Estimates, from a fitted model

Columns: ML-estimated linear thermal expansivity [10⁻⁶/K]; ML-estimated Debye temperature [K]; ML-estimated formation enthalpy [eV/atom]; ML-estimated bulk modulus [GPa]
Al₁.₀₄₄Ni₀.₉₀₄Pt₀.₀₂₄Cu₀.₀₂₄ = 13.5 490 -0.63 160
cubic LiAg₂ (Fd3̄m) = 24.4 220 -0.12 63
Na3Sc3PbSeO10 = 14.4 430 -2.53 100
Cs3FeO3 = 23.2 180 -1.62 33
KSc(WO₄)₂ = 10.0 290 -2.63 51
KGd(CrO₄)₂ = 16.7 310 -2.32 50
BrCs0.01Na0.99 = 42.2 220 -1.88 20
Mg2Ge0.06Si0.94O4 (Pnma) = 9.1 750 -3.19 130